Machine-learning estimates for materials that may not exist (not first-principles results).

Formula	Symmetry	System	Functional	Ionization potential [eV]
Mg3Ti4Zn3O14	P-1	(001) face	ML-DFT-r2SCAN	6.58
Ce6MnSi2S14	P3	(10-10) face	ML-DFT-r2SCAN	4.34